Estimates, from a fitted model

Columns: ML-estimated high-frequency dielectric constant; ML-estimated polycrystalline Young's modulus [GPa]; ML-estimated thermal conductivity [W/(m K)]; ML-estimated bulk modulus [GPa]; ML-estimated formation enthalpy [eV per atom]
In2Ge3N6: 5.4 210 20.4 158 -0.17
Hf$_{3}$C$_{0.01}$N$_{3.99}$: 9.5 320 4.76 229 -1.77
CoP$_{2}$F$_{12}$: 1.83 29 1.94 19.3 -2.67
NdFeS3: 10.1 90 1.55 79 -1.50
Co$_{0.05}$Be$_{0.95}$F$_{2}$: 1.69 61 5.0 30.9 -3.45
orthorhombic As$_{0.6}$P$_{0.4}$ (Cmce): 12.5 51 13.0 29.9 -0.02
SnC: 8.9 230 161 139 0.49
Sb$_{6}$Br$_{7}$: 7.9 20 0.81 16.9 -0.45